Learned estimates of DFT results for possibly hypothetical materials.

ML-r²SCAN+rVV10 run on Zn(0001) on Hf-ended SrHfO3(101) (orthorhombic perovskite structure) (remark: this method failed a lab check) finished: work of separation = 0.86 J/m²
ML-r²SCAN+rVV10 run on Tl (0001) on top of K-terminated cubic perovskite-structured KMgF3 (001) (remark: this method failed a lab check) finished: work of separation = 0.24 J/m²
ML-r²SCAN+rVV10 run on Pb(001) on Si-ended La2SiO5(010) (X1 oxyorthosilicate structure) (remark: this method failed a lab check) finished: work of separation = 0.41 J/m²
ML-r²SCAN+rVV10 run on Re (0001) on top of rhombohedral MoB2-structured MoB2 (01−12) (remark: this method failed a lab check) finished: work of separation = 4.33 J/m²
ML-r²SCAN+rVV10 run on Cu (111) on top of CrB-structured YSi (010) (remark: this method failed a lab check) finished: work of separation = 2.36 J/m²
ML-r²SCAN+rVV10 run on Mo (110) on top of TiSi2 (010) (C54 type) (remark: this method failed a lab check) finished: work of separation = 4.31 J/m²
ML-r²SCAN+rVV10 run on Pt (001) on top of MnP-structured NiGe (210) (remark: this method failed a lab check) finished: work of separation = 3.59 J/m²
ML-r²SCAN+rVV10 run on Pt3Sn(111) on ZnO(10−10) (wurtzite structure) (remark: this method failed a lab check) finished: work of separation = 1.61 J/m²